β-thallium tellurite / ML-r²SCAN / ion-clamped dielectric constant: 5.4
triclinic Zr3AlTl3Ag4Se11 (#1) / ML-r²SCAN / high-frequency dielectric constant ε_∞ (r2SCAN): 7.6
CsCl-type calcium telluride / ML-r²SCAN / high-frequency dielectric constant ε_∞ (r2SCAN): 8
rhombohedral Ca2YV5Co4O14 (#146) / ML-HSE06 / ion-clamped dielectric constant: 5.5